Estimates, from a fitted model

# ML-estimated formation energy [eV atom⁻¹]; ML-estimated bulk modulus [GPa]
KPrCl4, -2.58 26.1
cesium rubidium lutetium chloride Cs$_{2}$RbLuCl$_{6}$, -2.49 18.5
cobalt iron sulfide Co$_{0.6}$Fe$_{0.4}$S$_{0.89}$, -0.51 87
MnCuSbO$_{6}$, -1.40 176
lead bismuth oxide PbBi$_{2}$O$_{4}$, -1.21 33.8
copper silicide Cu$_{8}$Si (I4/mmm), -0.05 141
iron zirconium oxide FeZrO$_{3}$, -2.81 164
Sm-Mn compound SmMn, -0.04 46.8
In$_{2}$NaIO$_{6}$, -1.42 74
Cu$_{2}$Tb$_{3}$SbTe$_{3}$O$_{15}$, -2.11 83
cesium lead bromide Cs$_{3}$PbBr$_{5}$, -1.69 10.2
LiRbGeF$_{6}$, -2.99 27.1
MoS2O8, -1.50 17.6
NaP3H5N7, -0.48 45.6
calcium bromide CaBr$_{6}$, -1.02 9.8
Tb-Nb compound TbNb$_{2}$, -0.02 101
holmium lanthanum silver fluoride Ho$_{3}$LaAg$_{3}$F$_{15}$, -3.46 85
europium vanadium oxide EuV$_{3}$O$_{9}$, -2.68 75
copper nickel oxide Cu$_{1.92}$Ni$_{0.08}$O (Pn-3m), -0.61 115
cesium niobium oxide Cs$_{4}$Nb$_{2}$O$_{7}$, -2.53 29.6
Ag$_{8}$GeMo$_{2}$Se$_{10}$, -0.28 39.8
Eu$_{2}$Ge$_{2}$O$_{7}$, -2.72 123
sodium germanide NaGe$_{2}$, -0.13 37.2
CrAs$_{6}$Te$_{10}$, -0.10 36.7